compound, space group, system, functional, remark, result
Ag(001) on BaF2(110) (fluorite structure), -, -, ML-r²SCAN+rVV10 with HSE06 band edges, -, electron barrier height 3.89 eV
gold (Au), -, dilute solid solution of germanium, ML-DFT-r2SCAN, -, enthalpy of solution from the pure element 0.65 eV
(113) AlB surface, P4/nmm, -, ML-RPBE, -, energy of hydrogen adsorption with the revised Perdew–Burke–Ernzerhof (RPBE) functional -0.34 eV
Li6NiO15Rb4U3, P-1, -, ML-DFT-r2SCAN, -, hole mass 8.9 m_e
"LaSF(001) (P4/nmm) deposited on GaAs(100) (F-43m), coincidence cell 2", -, -, ML-r²SCAN+rVV10, this method failed a lab check, work per unit area to separate the interface into two free surfaces 0.87 J/m2
Ag5BiCa2Mn3O12, C2/m, -, ML-r²SCAN+U, -, hole mass 2.01 m_e
amorphous Si0.76Ta0.24OxNy (N/(N+O) = 0.79), -, -, ML-r²SCAN with HSE06's shift, a learned potential made the glass; this method failed a lab check, predicted optical band gap (Tauc) 3.45 eV
Fd-3m YRh2(111) on P63/mmc MoSe2(0001), -, -, ML-r²SCAN+rVV10 with HSE06 band edges, this method failed a lab check, electron barrier height 0.48 eV
Fe(110) coating on NaTaO3(120), -, -, ML-r²SCAN+rVV10 with HSE06 band edges, -, electron barrier height 0.13 eV
AsBa3N, Pnma, "native N interstitial, at the allowed chemical potentials that minimize its formation energy", ML-r²SCAN with HSE06 band edges, further charges may be stable, defect formation energy with E_F halfway between the VBM and CBM 0.85 eV
potassium oxide (K2O), Fm-3m, -, ML-r²SCAN+rVV10, without LO-TO splitting, maximum zone-center phonon frequency (no LO-TO splitting) 218 cm⁻¹
B2S4Sr, Fddd, "Y substituting for Sr, at the allowed chemical potentials that minimize its formation energy", ML-r²SCAN+rVV10 with HSE06 band edges, further charges may be stable, defect formation energy with E_F halfway between the VBM and CBM 1.06 eV
GeO4Pb, I-4, -, ML-DFT-r2SCAN, -, optical permittivity ε_opt 3.30
Ba2CaWO6(110) (I4/m)/Gd2Ti2O7(100) (Fd-3m) heterojunction, -, -, ML-r²SCAN+rVV10 with HSE06 band edges, 4f levels left out, valence band offset ΔE_v (positive if lower in the substrate) 0.23 eV
Ba3In2Se6Sr2Te2, C2/m, -, ML-DFT-r2SCAN, -, ion-clamped dielectric constant (r²SCAN) 5.56
Ac5O12Tc2, C2/m, -, "ML-r²SCAN, quasi-harmonic to first order", -, direction-averaged linear expansion coefficient α_L(300 K) computed with the r2SCAN functional 7.2 10⁻⁶/K
"IrTe2 on Si(110), with C segregation", -, -, ML-DFT-r2SCAN, -, γ_int 0.61 J/m2
"crystalline Nb3HfN4/a-HfSiO4 gate stack, interfacial oxygen 2 nm⁻²", -, -, ML-DFT-r2SCAN, a learned potential made the glass; this method failed a lab check, effective work function (EWF) 4.62 eV
(100) AuGeTa4 surface, Pmm2, -, ML-DFT-r2SCAN, -, workfunction 4.34 eV
Bi2O15Zr6, Pc, -, ML-DFT-r2SCAN, -, hole mass 3.5 m_e
Cu6SiZn2, C2/m, -, ML-DFT-r2SCAN, -, resistivity ρ at 300 K 6.6 μΩ-cm
BaF6Te, P-1, -, ML-r²SCAN+rVV10, -, ΔE_f -3.02 eV atom⁻¹
Ba6Ca6InMg2, P4/mbm, -, ML-DFT-r2SCAN, -, intraband plasma frequency 1.69 eV
Ga5HfTi, P-6m2, -, ML-DFT-r2SCAN, -, intraband plasma frequency 4.56 eV
(001) AgBe2GaSe4 surface, I-42m, -, ML-DFT-r2SCAN, -, E_vac − E_VBM 5.65 eV
single-layer HfS2/Pt3Sn(111), -, -, ML-r²SCAN+rVV10, -, ideal work of separation (unrelaxed) 0.82 J/m2
Ba4In2Ag4Pd2O19, Imm2, -, ML-DFT-r2SCAN, -, ΔE_f -1.25 eV atom⁻¹
velikite (Cu2HgS4Sn), -, "Li substituting for Hg, at the allowed chemical potentials that minimize its formation energy", ML-r²SCAN with HSE06 band edges, further charges may be stable, defect formation energy with E_F halfway between the VBM and CBM 0.32 eV
"interface of β-Al0.5Ga1.5O3 with β-Al1.25In0.5Ga0.25O3, (001) orientation, at the in-plane lattice constant of β-Ga2O3", -, -, an ML model of a dielectric-dependent hybrid with spin–orbit coupling, this method failed a lab check, valence band offset ΔE_v (positive if lower in the second layer) 0.12 eV
GaNdO4Sr, Pnma, -, ML-DFT-r2SCAN, -, static relative permittivity 11.9
amorphous Si85Sc15 oxynitride with 30% N, -, -, ML-DFT-r2SCAN, a learned potential made the glass, predicted band gap including tail states 3.25 eV
AgLi3Mg2S6Se2Sn2, Cm, -, ML-r²SCAN and r²SCAN+rVV10, -, static relative permittivity 7.9